Surrogate-model predictions

According to surrogate HSE06, the O_i defect and W at a site normally held by Al side by side in α-Al2O3 (space group R-3c) has an energy gain upon W_Al(+1) + O_i(-2) → W_Al–O_i(-1) of 2.05 eV. According to surrogate HSE06, Re on Hf's site next to interstitial Li in m-HfO2 (remark: shallow levels aren't counted) has a +2/+1 charge-state transition energy above the VBM of 3.46 eV. At the ML-predicted r2SCAN level, the O_C-V_C pair in charge state +1 in SiC (4H) shows a migration barrier of 3.95 eV. At the ML-HSE06 level, S at a site normally held by Si in the first coordination shell of an extra Cr atom between lattice sites in diamond cubic Si (remark: shallow levels aren't counted) shows a ε(+2/+1) above the valence band maximum of 0.1 eV. According to surrogate HSE06, the Be_Ga-H_i complex in wurtzite GaN has a binding energy (positive if they attract) (Be_Ga(-1) + H_i(+1) → Be_Ga–H_i(0)) of 1.64 eV.